K₂MgZnP₂ [Ibam, No. 72] by ML-r2SCAN and r2SCAN+rVV10 → static dielectric constant ε0 11
NbNi₃/3C-SiC(001) metal-semiconductor junction by ML-r2SCAN meta-GGA → specific interfacial energy 1.4 J/m2
B-type pentoxide-type Ta₂O₅(100) covered by Ta(110) by ML-r2SCAN+rVV10 with HSE06 band edges → n-type Schottky barrier 0.9 eV
In₂Ta₃Cl₉(110) slab [C2/m, No. 12], from the bulk band edges by ML-HSE06 hybrid DFT → IP 4.8 eV
Ba₂₄Sr₁₁TiO₃₆(001) slab [P1, No. 1] by ML-r2SCAN meta-GGA → specific surface energy 0.4 J/m2
Pd₄Pt₄Al [I4/mmm, No. 139] by ML-r2SCAN meta-GGA → predicted VBM–CBM gap 0.0 eV
amorphous Ge46Si16Te38 by ML-r2SCAN+D3 (remark: a learned potential made the glass) → formation energy 0.1 eV/atom
Ta₅S₈ [C2/m, No. 12] by ML-HSE06 hybrid DFT → predicted VBM–CBM gap 0.0 eV
BaTiO₃(100) [Amm2]/SnSe(010) [Cmcm] interface by ML-r2SCAN+rVV10 with HSE06 band edges → valence band offset Ev(film) − Ev(substrate) -2.9 eV
Cd(0001)/1L WS₂ contact by ML-r2SCAN+rVV10 with HSE06 band edges (remark: this method failed a lab check) → n-type Schottky barrier 0.3 eV
Zn2ZrO4 [P4322], Zn migration by the vacancy mechanism, charge: 2, path: the easiest by ML-HSE06 on a learned potential's paths → diffusion barrier 0.3 eV
a-Ti₀.₄₁Zr₀.₃₆La₀.₂₃Ox by ML-r2SCAN+rVV10 (remark: a learned potential made the glass) → formation energy -3.6 eV/atom
CaNiIn4 [Cmcm], (112) surface by ML-r2SCAN meta-GGA → electron work function 4.0 eV
Si₆Zr(010) slab [Cmcm, No. 63] by ML-r2SCAN meta-GGA → electron work function 4.6 eV
NiAs/In₂AsP(110) metal-semiconductor junction by ML-r2SCAN with HSE06 band edges (remark: this method failed a lab check) → n-type Schottky barrier 0.0 eV
Ba3Sr4Ca3As4O4 [I4/mmm], (105) surface by ML-r2SCAN meta-GGA → IP 2.1 eV